Estimates for ideal, clean interfaces

| formula | functional | remark | W_sep [J/m²] |
|---|---|---|---|
| P6/mmm TiB2(10-12) on P4/nmm ThOS(001) | ML-predicted r2SCAN+rVV10 | this method failed a lab check: work of separation | 1.65 |